PdGe/SiGe(100)
functional: ML-r²SCAN with HSE06 band edges
remark: this method failed a lab check
Ec − EF at the interface: 0.79 eV